| Compound | Space group | System | Method | Remark | Result |
|---|---|---|---|---|---|
| AlP(001) contacted by PtSn | - | - | ML-r2SCAN | - | interfacial energy 0.86 J m⁻² |
| Cu(001)/Ti-terminated TiB2(0001) stack | - | - | ML-r2SCAN+rVV10 | this method failed a lab check | work of separation (WoS) 4.44 J m⁻² |
| ZrZn4PtO7 | P4/n | - | ML-r2SCAN | - | K0 163 GPa |
| Se50Ti40Si10 glass | - | - | ML-r2SCAN with HSE06's shift | a learned potential made the glass; this method failed a lab check | predicted Tauc gap energy ET 2.10 eV |
| CuPd(110) on B2O3(01−11) (trigonal boria structure) | - | - | ML-r2SCAN+rVV10 with HSE06 band edges | - | Schottky barrier height for electrons 3.50 eV |
| CoC4Si2H4Cl2 | Cmmm | (010) surface, from the bulk band edges | ML-r2SCAN+rVV10 | - | ionisation energy 5.30 eV |
| Zr0.45Si0.37Al0.18O1.74N0.11 glass | - | - | an ML model of a learned potential | - | dens. 3.77 g/cm^3 |
| Gd3Y13O24 | P1 | - | ML-r2SCAN | - | K0 148 GPa |
| Th3SnO4 | P4/mmm | - | ML-r2SCAN | - | predicted energy gap 0.00 eV |
| Ta2Nb6SiMoPd2 | P1 | - | ML-r2SCAN+D4 | - | E_form -0.25 eV per atom |
| Ca2Mg7Ti4Zn3Ag | Pmm2 | - | ML-r2SCAN | - | plasma frequency 2.21 eV |
| monoclinic HfZrO4(001) [ferroelectric hafnia (100)] with a SrZnF4(001) overlayer, coincidence cell 2 | - | - | ML-r2SCAN+rVV10 with HSE06 band edges | - | VBO (SrZnF4 − HfZrO4) -2.02 eV |
| MgSiAsP | Cc | Nb incorporated on the Si sublattice (NbSi) | ML-DD-RSH-CAM | further charges may be stable | (0/+1) defect level above the top of the valence band 0.76 eV |
| monoclinic MoO2(100) deposited on AlInAs2(100) [zincblende (110)], coincidence cell 2 | - | - | ML-r2SCAN+rVV10 | this method failed a lab check | work of interfacial separation 0.99 J m⁻² |
| Ba2GaAu3O8 | P-1 | at T = 300 K | ML-r2SCAN | - | lattice thermal conductivity κl in the absence of isotopic disorder 4.4 W/m-K |
| Mg2FePN4 | Pmn21 | Ti incorporated on the Mg sublattice (TiMg) | ML-HSE06 | further charges may be stable | (0/+1) defect level above the top of the valence band 2.52 eV |